Predictions of a model fitted to DFT (not simulated directly):

ML-r²SCAN+rVV10 gives ZnGeSb2 (space group P21/c) a Poisson ratio (ν) of 0.265.

ML-r²SCAN predicts that NbGaAl (space group Cmcm) has a Poisson ratio (ν) of 0.235.

ML-r²SCAN gives SrZn13 (space group Fm-3c) a Poisson ratio (ν) of 0.224.

ML-r²SCAN gives CaLaZn (space group P63/mmc) a Poisson ratio (ν) of 0.273.

ML-r²SCAN gives Ba3Sc4Ti2Zn4Pd14 (space group F-43m) a Poisson ratio (ν) of 0.385.

ML-r²SCAN predicts that Ca2MgRh4Ni3 (space group I-4m2) has a Poisson ratio (ν) of 0.335.

ML-r²SCAN predicts that Rh3Ag3In2 (space group P-3m1) has a Poisson ratio (ν) of 0.355.

ML-r²SCAN gives Ba6SrIn2 (space group C2/m) a Poisson ratio (ν) of 0.246.

ML-r²SCAN+rVV10 predicts that SrYAgTeS2 (space group Cmcm) has a Poisson ratio (ν) of 0.321.

ML-r²SCAN predicts that Tl2S (space group Cmcm) has a Poisson ratio (ν) of 0.298.

ML-r²SCAN gives YLaGe3 (space group Cmcm) a Poisson ratio (ν) of 0.330.

ML-r²SCAN gives Li2SrSb2O7 (space group I4/mmm) a Poisson ratio (ν) of 0.221.

ML-r²SCAN predicts that ScHf2MgN (space group P4/mmm) has a Poisson ratio (ν) of 0.215.

ML-r²SCAN predicts that Sr2ZnNi4Sb3 (space group P-4m2) has a Poisson ratio (ν) of 0.321.

ML-r²SCAN gives YZr3Al8 (space group R3m) a Poisson ratio (ν) of 0.172.

ML-r²SCAN predicts that Sc16Co3Ge32Ir8Rh21 (space group I4/mmm) has a Poisson ratio (ν) of 0.304.